| Compound | Space group | Functional | Result |
|---|---|---|---|
| TiIr2 | P6222 | ML-r²SCAN+rVV10 | largest atomic moment 0.21 μB |
| Ac4Co8AgGe6Sb | Amm2 | ML-r2SCAN | lowest plasma frequency 1.5 eV |